Output of a DFT surrogate.

| Formula | Space group | Functional | low-frequency dielectric constant |
|---|---|---|---|
| MnV2O7 | Pa-3 | ML-r2SCAN+U and HSE06 | 13 |
| N2 O1 Sr1 Te1 | Pna2₁ | ML-r2SCANh | 12 |
| Cs1 H8 La1 N4 | Cc | ML-r2SCAN | 9 |
| AgCoS2 | R3m | ML-HSEsol | 14 |
| Cd1 Nb4 O11 | P6₃22 | ML-r2SCAN | 116 |
| Ag1 Ga1 S2 | R3̄ | ML-HSE06+D3 | 8 |
| Bi10 S2 Sr2 Te15 | R3̄m | ML-r2SCAN+rVV10 and PBEsol+U | 67 |
| Al6 Ba1 Cs2 O23 W4 | Pm | ML-r2SCAN | 7 |
| BaTi4(AsO4)6 | R-3 | ML-r2SCAN | 17 |
| Ag2 In2 O1 Se3 | C2/c | ML-r2SCAN | 15 |
| Ba1 O12 Sn2 Sr7 | R32 | ML-PBEsol+U | 16 |
| Dy1 S6 Y3 | P2₁/m | ML-r2SCAN and r2SCAN+rVV10 | 15 |
| Nb3In6Ga4Ag3O24 | P-1 | ML-r2SCAN | 24 |
| Mg2Pt3O8 | C2/m | ML-HSE06 | 9 |
| Ta2InFeNi4O12 | P21/c | ML-PBEsol | 23 |
| Ge1 Sc2 Te4 | Pnma | ML-r2SCAN | 49 |
| O1 Se1 Zn2 | P2₁ | ML-r2SCAN | 12 |
| B1 Fe2 O4 | Pnnm | ML-r2SCAN+U, with PBEsol+U's ε∞ | 16 |
| Bi9VO16 | P4/n | ML-HSE06 | 45 |
| Mn1 Ni1 O2 | R3̄m | ML-r2SCAN+U, with PBEsol+U's ε∞ | 17 |
| TiSnO4 | Cmmm | ML-r2SCAN | 47 |
| poitevinite (CuSO₄·H₂O) | - | ML-r2SCAN+U and HSE06 | 6.2 |
| Ge4 O24 Pu1 Ta7 | P1̄ | ML-r2SCAN | 32 |
| Cu2 O3 | R3̄c | ML-r2SCAN and PBEsol+U | 45 |
| B2 O6 Zn3 | R3̄c | ML-r2SCAN | 8 |
| As2 C1 O10 Pb1 Zr3 | Cmcm | ML-r2SCAN | 19 |
| Bi2 O9 S2 | C2 | ML-r2SCAN and r2SCAN+rVV10 | 23 |
| C₁₁H₁₉N₃O₃ | P1 | ML-r2SCAN | 3.7 |
| Bi1 C2 In3 Mn2 O16 | P3m1 | ML-r2SCAN+U and HSE06 | 13 |
| Cu1 In1 O2 | P6₃/mmc | ML-r2SCAN | 8 |
| NaLi2ErBr6 | C2 | ML-r2SCAN+rVV10 | 8 |
| Na2 Ni1 O2 | Immm | ML-r2SCAN+U | 7 |